At the ML-r2SCAN+rVV10 with HSE06 band edges level, the tetragonal zinc germanium phosphide (110)/cubic SrN₂O₆(110) interface shows a conduction offset (film less substrate) of 0.33 eV.
At the ML-r2SCAN+rVV10 with HSE06 band edges level, the kesterite Cu₂ZnGeTe₄(001)/orthorhombic strontium bismuth tantalate (100) interface shows a conduction offset (film less substrate) of -0.25 eV.
According to ML-r2SCAN+rVV10 with HSE06 band edges, the rhombohedral Al₆Ge₅(11-20)/Ba₂AsF(0001) (R-3m) interface has a conduction offset (film less substrate) of -0.18 eV.
At the ML-r2SCAN+rVV10 with HSE06 band edges level, the tetragonal Ga₂AsP(100) [zincblende (110)]/tetragonal potassium tetrafluoroaluminate (001) interface shows a conduction offset (film less substrate) of -5.05 eV.
According to ML-r2SCAN+rVV10 with HSE06 band edges, the rhombohedral calcium cyanamide (01-12)/cubic silicon(110) interface has a conduction offset (film less substrate) of 1.12 eV.
At the ML-r2SCAN+rVV10 with HSE06 band edges level, the trigonal Ho₂O₂Se(0001)/cubic barium stannate (100) interface, lattice match 2 (remark: 4f levels left out) shows a conduction offset (film less substrate) of 2.61 eV.
At the ML-r2SCAN+rVV10 with HSE06 band edges level, the tetragonal InGaSb₂(100) [zincblende (110)]/orthorhombic Li₂PdO₂(011) interface shows a conduction offset (film less substrate) of -1.43 eV.
According to ML-r2SCAN+rVV10 with HSE06 band edges, the cubic sodium chloride (100)/cubic magnesium germanide (111) interface has a conduction offset (film less substrate) of 0.99 eV.
At the ML-r2SCAN+rVV10 with HSE06 band edges level, the tetragonal copper gallium diselenide (103)/cubic strontium oxide (100) interface, lattice match 2 shows a conduction offset (film less substrate) of -2.49 eV.
At the ML-r2SCAN+rVV10 with HSE06 band edges level, Cmce LaOS(110) on Fm-3m Li3Sb(110) shows a conduction offset (film less substrate) of 0.41 eV.
At the ML-r2SCAN+rVV10 with HSE06 band edges level, the cubic silver bromide (100)/cubic tin monosulfide (100) interface shows a conduction offset (film less substrate) of 0.23 eV.
According to ML-r2SCAN+rVV10 with HSE06 band edges, Pnnm OsP2(010) on Fm-3m CaF2(111) has a conduction offset (film less substrate) of -3.80 eV.